ML-r2SCAN predicts that Mg2Ag5Sn2 (space group Amm2) has a bare plasma frequency ω_pl of 5.43 eV.

ML-r2SCAN predicts that amorphous Ge21Se71Te8 (remark: a learned potential made the glass) has a static dielectric constant ε_0 of 9.0.

ML-r²SCAN+rVV10 gives Ba4Sb2O(001) grown on Bi2O2Se(101) (remark: this method failed a lab check) a separation work of 0.89 J/m².

ML-r²SCAN+rVV10 predicts that SrNb4O6(001) grown on BeSe(110) (remark: this method failed a lab check) has a separation work of 0.50 J/m².

ML-G0W0 with spin-orbit coupling gives C3In3Sc (space group P63/mmc, no. 194) a predicted band gap E_g of 0.64 eV.

ML-r2SCAN gives AgInTe3Zn (space group Cm, no. 8) an ε_elec from r2SCAN of 9.2.

ML-r²SCAN+rVV10 predicts that two-layer InS (remark: this method failed a lab check) has an interfacial work of separation of 0.244 J/m².

ML-r2SCAN gives amorphous 79Ta2O5–21Sc2O3 (mol%) (remark: a learned potential made the glass) a static dielectric constant ε_0 of 18.8.